Input parameters for K2EuAlF8: ML-estimated maximum zone-centre phonon frequency = 586 cm⁻¹
ML-estimated highest optical phonon frequency of Rb2OsCl6 is 340 cm-1 at RT.
It is known that As0.79Sb1.21O3 has an ML-estimated highest phonon frequency ω_max of 23.5 THz.
Recall: the ML-estimated highest zone-centre phonon frequency of CdPt8 is 190 cm⁻¹.
We note that GdAl6 has an ML-estimated highest phonon frequency of 380 cm⁻¹.
In the case of K5Na2Y3Te6S26, the room-temperature ML-estimated highest Raman-active frequency is 430 cm⁻¹.